These calculated values have been blurred a little, so none is exact

{"formula": "4H-SiC", "sg": "P63mc", "case": "vanadium (V, which isn't a vacancy) on Si's site next to interstitial C", "xc": "approximate hybrid DFT (HSE06)", "trap level Et − Ev (2+/+) [eV]": 0.72}
{"formula": "polar orthorhombic hafnium oxide", "sg": "Pca21", "case": "(H_i + Ta_Hf) complex", "xc": "approximate hybrid DFT (HSE06)", "trap level Et − Ev (0/−) [eV]": 4.73}